{"formula": "Au2MgYSb2", "sg": "P-3m1", "xc": "ML-r2SCAN meta-GGA", "shear modulus [GPa]": 18.2}
{"formula": "BaH6F8", "sg": "P-62c", "xc": "ML-r2SCAN meta-GGA", "predicted band gap [eV]": 7.71}